ML-r2SCAN+rVV10 gives the (02-1) facet of Cu(OCN)2 [P-1, triclinic] a specific surface energy of 0.26 J/m^2.